At the ML-r2SCAN+rVV10 level, Hf5Bi3P4Pt3 [P4mm, no. 99] shows an estimated bandgap energy of 0.0 eV. According to ML-r2SCAN+U, Bi12NiO20 [Cc, no. 9] has an estimated bandgap energy of 0.4 eV.